{"formula": "B8Hf3Y", "sg": "P6/mmm", "xc": "ML-r²SCAN, quasi-harmonic to first order", "r2SCAN-calculated average linear thermal expansivity at room temperature [10⁻⁶/K]": 5.4}